Rough figures, taken from calculations and perturbed at random

Formula & Space group & Case & Functional & Remark & Result \\
\hline
c-Si & - & Au$_\text{Si}$–Sn$_\text{Si}$ & approximate DFT-HSE06 & - & pair binding energy (energy cost of separating the pair) for Fermi energy at the conduction band edge 0.48 eV \\
2H-MoS$_{2}$ & P6$_{3}$/mmc, no. 194 & Cl$_\text{S}$–Re$_\text{Mo}$ & approximate DFT-HSE06 & the donor level of Re_Mo is probably too deep & pair binding energy (energy cost of separating the pair) for (Cl$_\text{S}$–Re$_\text{Mo}$)[+] from Cl$_\text{S}$[0] + Re$_\text{Mo}$[+] -0.11 eV \\
zinc-blende SiGe & F$\bar{4}$3m, no. 216 & P$_\text{Ge}$–P$_\text{Ge}$, compositionally ordered alloy & approximate DFT-HSE06 & P_Ge–P_Ge can rearrange into a lower defect & pair binding energy (energy cost of separating the pair) for (P$_\text{Ge}$–P$_\text{Ge}$)[2+] from P$_\text{Ge}$[+] + P$_\text{Ge}$[+] -0.33 eV \\
beta-Ga2O3 & C2/m & C on O's site next to Sn on Ga's site & approximate DFT-HSE06 & - & pair binding energy (energy cost of separating the pair) for (C$_\text{O}$–Sn$_\text{Ga}$)[-] from C$_\text{O}$[2-] + Sn$_\text{Ga}$[+] 1.81 eV \\
β-Si$_{3}$N$_{4}$ & - & Al$_\text{Si}$–O$_\text{i}$ & approximate DFT-HSE06 & the host may rearrange around Al_Si–O_i(-3); the host may rearrange around O_i(-2) & pair binding energy (energy cost of separating the pair) for Fermi energy at the conduction band edge -0.86 eV \\
α-quartz SiO2 & P3221 & Ge on Si's site next to Sn on Si's site & approximate DFT-HSE06 & the host may rearrange around Ge_Si–Sn_Si(-2); a lower state of Ge_Si–Sn_Si(-2) may be missing & pair binding energy (energy cost of separating the pair) for (Ge$_\text{Si}$–Sn$_\text{Si}$)[2-] from Ge$_\text{Si}$[-] + Sn$_\text{Si}$[-] 0.91 eV \\
wurtzite AlN & P6$_{3}$mc, no. 186 & O$_\text{N}$–Vac$_\text{Al}$ & approximate DFT-HSE06 & v_Al can rearrange into a lower defect & pair binding energy (energy cost of separating the pair) for (O$_\text{N}$–Vac$_\text{Al}$)[2-] from O$_\text{N}$[+] + Vac$_\text{Al}$[3-] 2.73 eV \\
periclase (MgO) & - & F$_\text{O}$–Na$_\text{Mg}$ & approximate DFT-HSE06 & - & pair binding energy (energy cost of separating the pair) for (F$_\text{O}$–Na$_\text{Mg}$)[0] from F$_\text{O}$[+] + Na$_\text{Mg}$[-] 0.68 eV \\